- amorphous Zr75Si25 oxide: ML-r²SCAN+rVV10 (remark: a learned potential made the glass) formation energy -3.47 eV atom⁻¹
- Xe(111) (Fm-3m)/HfO2(210) (Pca2_1) heterostructure: ML-r²SCAN+rVV10 with HSE06 band edges valence band discontinuity ΔEv (positive if higher in Xe) -0.77 eV